| Formula | Functional | Remark | Mass per unit volume [g/cm3] |
|---|---|---|---|
| amorphous In33Te51S16 | ML-r2SCAN+rVV10 | a learned potential made the glass | 5.44 |
| Si–Hf–Zr–O–N glass (22.3 at.% Si, 11.5 at.% Hf, 4.6 at.% Zr, 30.8 at.% O and 30.8 at.% N) | ML-r2SCAN+rVV10 | a learned potential made the glass | 5.39 |
| amorphous Zr75Cu25 | ML-r²SCAN | a learned potential made the glass | 6.89 |
| Si–Ba–B–La–O glass (18.5 at.% Si, 11.2 at.% Ba, 5.4 at.% B, 3.5 at.% La and 61.5 at.% O) | ML-r2SCAN+rVV10 | a learned potential made the glass | 3.89 |
| amorphous Sb47Ga29Mg24 oxide | ML-r2SCAN+rVV10 | a learned potential made the glass | 5.38 |
| Zn–Ge–O glass (24 at.% Zn, 17.4 at.% Ge and 58.7 at.% O) | ML-r2SCAN+rVV10 | a learned potential made the glass | 4.99 |
| Sn–Zn–Ta–Ge–O glass (14 at.% Sn, 10.7 at.% Zn, 6.8 at.% Ta, 4.3 at.% Ge and 64.2 at.% O) | ML-r2SCAN+rVV10 | a learned potential made the glass | 6.49 |
| B–Ti–O glass (26.8 at.% B, 11 at.% Ti and 62.2 at.% O) | ML-r2SCAN+rVV10 | a learned potential made the glass | 2.52 |
| W–Al–La–O glass (14.2 at.% W, 8.8 at.% Al, 8.5 at.% La and 68.5 at.% O) | ML-r2SCAN+rVV10 | a learned potential made the glass | 5.66 |
| FeTaTi glass (atomic ratio Fe:Ta:Ti = 71:23:6) | ML-r²SCAN | a learned potential made the glass | 10.40 |
| AlSeS glass (atomic ratio Al:Se:S = 8:20:72) | ML-r2SCAN+rVV10 | a learned potential made the glass | 2.50 |
| Al–Si–O–N glass (22.5 at.% Al, 17.7 at.% Si, 41.3 at.% O and 18.5 at.% N) | ML-r2SCAN+rVV10 | a learned potential made the glass | 2.93 |
| Hf–Al–La–O–N glass (28.1 at.% Hf, 5.4 at.% Al, 5 at.% La, 41.2 at.% O and 20.3 at.% N) | ML-r2SCAN+rVV10 | a learned potential made the glass | 8.61 |
| MoWSiB glass (atomic ratio Mo:W:Si:B = 41:16:7:36) | ML-r²SCAN | a learned potential made the glass | 10.14 |
| amorphous Sn56Ge44 oxide | ML-r2SCAN+rVV10 | a learned potential made the glass | 5.52 |
| amorphous Zn63Hf14Si15Ti8 oxynitride with 7% N | ML-r2SCAN+rVV10 | a learned potential made the glass | 5.69 |
| SiTeSe glass (atomic ratio Si:Te:Se = 15:37:48) | ML-r2SCAN+rVV10 | a learned potential made the glass | 4.49 |
| amorphous Fe69B13Ca18 | ML-r²SCAN | a learned potential made the glass | 5.41 |
| amorphous Si37Zr32Ti18Hf13 oxide | ML-r2SCAN+rVV10 | a learned potential made the glass | 4.44 |
| amorphous Ir50Y50 oxynitride with 67% N | ML-r2SCAN+rVV10 | a learned potential made the glass | 7.97 |
| GeTeS glass (atomic ratio Ge:Te:S = 46:47:7) | ML-r2SCAN+rVV10 | a learned potential made the glass | 5.31 |
| Al–Si–Mg–O glass (19.9 at.% Al, 13.4 at.% Si, 5 at.% Mg and 61.7 at.% O) | ML-r2SCAN+rVV10 | a learned potential made the glass | 2.80 |
| amorphous Ge86Ga11Sn3 oxide | ML-r2SCAN+rVV10 | a learned potential made the glass | 3.79 |
| FeTaB glass (atomic ratio Fe:Ta:B = 54:18:28) | ML-r²SCAN | a learned potential made the glass | 9.91 |